amorphous Hf–Ta–La–O (28.6 at.% Hf, 2.7 at.% Ta, 2 at.% La and 66.8 at.% O) by ML-r2SCAN+rVV10 (remark: a learned potential made the glass) → E_form -3.69 eV atom⁻¹
amorphous B–Hf–Lu–O–N (18.5 at.% B, 11.8 at.% Hf, 9 at.% Lu, 52.2 at.% O and 8.5 at.% N) by ML-r2SCAN+rVV10 (remark: a learned potential made the glass) → E_form -2.95 eV atom⁻¹
amorphous Nb68Ti16Ta11Ba5 oxide by ML-r2SCAN+rVV10 (remark: a learned potential made the glass) → E_form -2.97 eV atom⁻¹
amorphous GeSbSeS (atomic ratio Ge:Sb:Se:S = 9:31:48:12) by ML-r2SCAN+rVV10 (remark: a learned potential made the glass) → E_form -0.19 eV atom⁻¹
amorphous FeZrHfP (atomic ratio Fe:Zr:Hf:P = 66:12:9:13) by ML-r²SCAN (remark: a learned potential made the glass) → E_form -0.20 eV atom⁻¹
amorphous Zr–La–Si–O (25 at.% Zr, 8.3 at.% La, 1.4 at.% Si and 65.3 at.% O) by ML-r2SCAN+rVV10 (remark: a learned potential made the glass) → E_form -3.69 eV atom⁻¹
amorphous Si–Ti–Al–Zr–O (19.1 at.% Si, 6.8 at.% Ti, 4.8 at.% Al, 3.4 at.% Zr and 65.9 at.% O) by ML-r2SCAN+rVV10 (remark: a learned potential made the glass) → E_form -3.11 eV atom⁻¹
amorphous Ge37S26Te37 by ML-r2SCAN+rVV10 (remark: a learned potential made the glass) → E_form -0.06 eV atom⁻¹
amorphous Si–In–Sn–Al–O (24.9 at.% Si, 4.5 at.% In, 2.4 at.% Sn, 2.8 at.% Al and 65.5 at.% O) by ML-r2SCAN+rVV10 (remark: a learned potential made the glass) → E_form -2.72 eV atom⁻¹
amorphous TaZr (atomic ratio Ta:Zr = 62:38) by ML-r²SCAN (remark: a learned potential made the glass) → E_form 0.19 eV atom⁻¹
amorphous LaHfAsSe (atomic ratio La:Hf:As:Se = 14:13:8:65) by ML-r2SCAN+rVV10 (remark: a learned potential made the glass) → E_form -1.22 eV atom⁻¹
amorphous Zr–Ta–Si–O (23 at.% Zr, 5.8 at.% Ta, 3.6 at.% Si and 67.6 at.% O) by ML-r2SCAN+rVV10 (remark: a learned potential made the glass) → E_form -3.46 eV atom⁻¹
amorphous In87Si13 oxide by ML-r2SCAN+rVV10 (remark: a learned potential made the glass) → E_form -1.95 eV atom⁻¹
amorphous Hf–La–Si–O–N (26.1 at.% Hf, 9.8 at.% La, 3.1 at.% Si, 36.6 at.% O and 24.4 at.% N) by ML-r2SCAN+rVV10 (remark: a learned potential made the glass) → E_form -2.85 eV atom⁻¹
amorphous In57Zr24Ti19 oxide by ML-r2SCAN+rVV10 (remark: a learned potential made the glass) → E_form -2.61 eV atom⁻¹
amorphous B–P–O (35.1 at.% B, 3.5 at.% P and 61.4 at.% O) by ML-r2SCAN+rVV10 (remark: a learned potential made the glass) → E_form -2.52 eV atom⁻¹
amorphous Si–Hf–O–N (36.4 at.% Si, 3.2 at.% Hf, 23 at.% O and 37.5 at.% N) by ML-r2SCAN+rVV10 (remark: a learned potential made the glass) → E_form -1.75 eV atom⁻¹
amorphous SiS (atomic ratio Si:S = 28:72) by ML-r2SCAN+rVV10 (remark: a learned potential made the glass) → E_form -0.55 eV atom⁻¹
amorphous Ba–Si–P–Ta–O (22.5 at.% Ba, 14.1 at.% Si, 2 at.% P, 1.6 at.% Ta and 59.8 at.% O) by ML-r2SCAN+rVV10 (remark: a learned potential made the glass) → E_form -3.18 eV atom⁻¹
amorphous Co50La50 oxide by ML-r2SCAN+rVV10 (remark: a learned potential made the glass) → E_form -2.83 eV atom⁻¹
amorphous NiGaP (atomic ratio Ni:Ga:P = 83:5:12) by ML-r²SCAN (remark: a learned potential made the glass) → E_form -0.14 eV atom⁻¹
amorphous Mg–Al–Hf–Si–O (17.5 at.% Mg, 15 at.% Al, 6.2 at.% Hf, 2.9 at.% Si and 58.3 at.% O) by ML-r2SCAN+rVV10 (remark: a learned potential made the glass) → E_form -3.20 eV atom⁻¹
amorphous Bi48Cu45Ag7 oxide by ML-r2SCAN+rVV10 (remark: a learned potential made the glass) → E_form -1.10 eV atom⁻¹
amorphous SiN:H (43 at.% Si, 23 at.% N and 34 at.% H, 2.065 g/cm3) by ML-r2SCAN+rVV10 (remark: a learned potential made the glass) → E_form -0.36 eV atom⁻¹